Output of a DFT surrogate for real and hypothetical materials (not simulated directly):

[ML-r2SCAN] Mg2PtNi (Fm-3m, no. 225): plasmonic quality factor −ε1/ε2 at 633 nm = 0.76
[ML-r2SCAN] SrFe4CuW2 (P4/mmm, no. 123): dip reflectance = 50.4 %
[ML-r2SCAN] Ce2Zn5Pb (Cmcm, no. 63): net magnetization = 0.071 T
[ML-r2SCAN+rVV10] Li(100) on a NbB2(0001) substrate, coincidence cell 2: ΔΦ (film relative to the substrate) = -2.88 eV
[ML-HSE06] HgScInS4 (Imma, no. 74): estimated min. direct gap = 1.61 eV
[ML-r2SCAN] CaAlRh2 (P4/mmm): B = 118 GPa
[ML-r2SCAN] Ba3Al2Zn4Bi2O13 (P3m1, no. 156): vibrational free energy at 100 K = 54.7 meV atom⁻¹
[ML-r2SCAN] Zn6PtSn2 (Immm): dip reflectance = 59.5 %
[ML-r2SCAN] Ca3Y6Sc2MnIn3 (Cmcm): estimated band gap including spin-orbit coupling = 0.00 eV
[ML-r2SCAN+SOC] K3AlAsP (Cc, no. 9): conduction band spin-splitting energy = 0.1 meV
[ML-r2SCAN] Y2Ti4V2Co3Ag2Ge4 (P-31m, no. 162): elastic tensor component C44 = 46.9 GPa
[ML-r2SCAN+rVV10] CsScPo2 (P-3m1, no. 164): mh* along c = 2.50 m₀
[ML-r2SCAN+rVV10] Fm-3m SrCl2(111) on I4/m Ga2Te5(100): interfacial dipole = 0.14 eV
[ML-HSE06] RaAu2F8 (I-4, no. 82): optical index n = 1.552
[ML-r2SCAN+rVV10] amorphous 57.1Ta2O5·23.5ZnO·10.9Al2O3·8.4ZrO2 (remark: a learned potential made the glass): average bond distance = 1.958 Å
[ML-r2SCAN+rVV10 shifted to the HSE06 gap] C2H10Co2F4N2O6Te2 (C2/c, no. 15): ideal solar cell efficiency for a 0.5 μm thick absorber with direct absorption only = 0.0 %
[ML-r2SCAN+rVV10 with HSE06 band edges] tetragonal YSi2(001)/Si2CN4(100) interface (remark: this method failed a lab check): p-type SBH = 2.81 eV
[ML-r2SCAN] CaLa4Mg2Ga3Au2 (Pm, no. 6): elastic tensor component C66 = 31.9 GPa
[ML-r2SCAN] NbO(AsO4) (Pna2_1, no. 33): elastic tensor component C12 = 51 GPa
[ML-r2SCAN] SrNi2In5 (Immm, no. 71): elastic tensor component C12 = 47 GPa
[ML-r2SCAN] Mg2Al4SiMo2Rh8W5 (P-6m2, no. 187): interband imaginary permittivity ε″ at 0.5 eV = 39.2
[ML-r2SCAN] Ti6NiPd (C2/m, no. 12): reflectance at 550 nm = 57.4 %
[ML-r2SCAN and r2SCAN+rVV10] Ba3Sr2CaSi2Po6Se3 (P2, no. 3): lattice contribution to the permittivity ε_latt = 7.2
[ML-r2SCAN] RuPt15Si8 (F-43m, no. 216): total density of states (TDOS) at EF = 0.301 per eV per atom
[ML-PBEsol] Hf4V6Cu6As12Pd2W3 (Cm): Young modulus = 185 GPa
[ML-HSE06] NiSi2O2(PO4)2 (P2_1/c, no. 14): optical index n = 1.611
[ML-r2SCAN] Ba2ScO3F (P4/nmm, no. 129): electron effective mass along the c axis = 1.60 m₀
[ML-r2SCAN+rVV10] C14H26Cu2Cl4O10 (P-1): Pugh ratio (K/G) = 2.16
[ML-r2SCAN+rVV10] I4/mmm TaNi2(001) on R-3m KLaO2(10-14): interfacial dipole = 3.62 eV
[ML-r2SCAN+rVV10] Hf3Cr5Te4Pd5 (Cmmm, no. 65): E_coh = 4.60 eV per atom
[ML-r2SCAN] La2Pt3ZnGe4 (P-4m2, no. 115): absorption cross section per unit volume of a small sphere in water from 700 to 1350 nm = 7.83 μm²/μm³
[ML-r2SCAN] Sr2YRhO6 (Fm-3m, no. 225): bare conduction-electron plasma energy Ep = 1.92 eV